Machine-learning estimates, not calculations

crystal  theory  remark  result
monoclinic Nb₂Se(100)/cubic ytterbium(110) stack  estimated r2SCAN+rVV10  -  interface separation energy 1.52 J/m2
antifluorite dirhodium phosphide (100)/orthorhombic Y₃Ge₅(011) stack  estimated r2SCAN+rVV10  -  interface separation energy 4.34 J/m2
Pu2C3-type yttrium sesquicarbide (110)/orthorhombic calcium bromide (010) stack  estimated r2SCAN+rVV10  this method failed a lab check: work of separation  interface separation energy 0.73 J/m2
Pm-3m YAg(100) on Fm-3m GeTe(100)  estimated r2SCAN+rVV10  this method failed a lab check: work of separation  interface separation energy 2.68 J/m2
tetragonal thulium oxyiodide (001)/cubic gallium arsenide (100) stack  estimated r2SCAN+rVV10  -  interface separation energy 0.41 J/m2
Cu₃Au(111)/TiAl-terminated antiperovskite-type Ti₃AlN(001) stack  estimated r2SCAN+rVV10  this method has passed no lab check, and failed one on pairs that react  work of interfacial separation per unit area 3.01 J/m2
Cmcm ScGe(010) on P63/mcm Ti5Si3(10-11)  estimated r2SCAN+rVV10  -  interface separation energy 2.69 J/m2
palladium(111)/CuAl2-type dinickel boride (112) stack  estimated r2SCAN+rVV10  this method has passed no lab check, and failed one on pairs that react  work of interfacial separation per unit area 4.07 J/m2
Pm-3n Nb3Pt(100) on C2/m TaSb2(001)  estimated r2SCAN+rVV10  -  interface separation energy 3.83 J/m2
I4/mmm Y2BiO2(001) on C2/m TiO(20-1)  estimated r2SCAN+rVV10  -  interface separation energy 1.85 J/m2
Cu(111) on TiB(101) (FeB structure)  estimated r2SCAN+rVV10  this method has passed no lab check, and failed one on pairs that react  work of interfacial separation per unit area 3.07 J/m2
fcc copper(111)/rhombohedral strontium nitride bromide (101̄4) stack  estimated r2SCAN+rVV10  this method failed a lab check: work of separation  interface separation energy 1.08 J/m2
CsCl-type PrHg(110)/orthorhombic V₂MoO₈(010) stack  estimated r2SCAN+rVV10  this method failed a lab check: work of separation  interface separation energy 3.14 J/m2
hexagonal beryllium(101̄0)/tetragonal Nb₄N₅(100) stack  estimated r2SCAN+rVV10  -  interface separation energy 3.05 J/m2
Al(001) on NaTaO3(010) (orthorhombic perovskite structure)  estimated r2SCAN+rVV10  this method failed a lab check: a work of adhesion's change between two substrates  work of interfacial separation per unit area 0.62 J/m2
I41/amd Sn(101) on P63/mmc AuSn(10-10)  estimated r2SCAN+rVV10  -  interface separation energy 1.08 J/m2
brownmillerite barium indate (100)/spinel zinc chromite (100) stack  estimated r2SCAN+rVV10  -  interface separation energy 3.77 J/m2
orthorhombic copper monotelluride (001)/trigonal tantalum hemicarbide (0001) stack  estimated r2SCAN+rVV10  -  interface separation energy 1.99 J/m2
hexagonal YCu₅(101̄0)/bcc niobium(110) stack  estimated r2SCAN+rVV10  -  interface separation energy 3.23 J/m2
Ca(001) on LaPO4(001) (monazite structure)  estimated r2SCAN+rVV10  this method failed a lab check: a work of adhesion's change between two substrates  work of interfacial separation per unit area 0.98 J/m2
rhombohedral PdCoO₂(011̄5)/orthorhombic ScAlN₂(100) [wurtzite (11-20)] stack  estimated r2SCAN+rVV10  this method failed a lab check: work of separation  interface separation energy 2.21 J/m2
P63/mmc NiSb(10-10) on Pm-3m LaAlO3(110)  estimated r2SCAN+rVV10  this method failed a lab check: work of separation  interface separation energy 0.69 J/m2
orthorhombic CaAg(001)/orthorhombic perovskite SRO(100) stack  estimated r2SCAN+rVV10  -  interface separation energy 2.86 J/m2
face-centered cubic silver(100)/tetragonal zirconia(100) stack  estimated r2SCAN+rVV10  this method failed a lab check: work of separation  interface separation energy 0.85 J/m2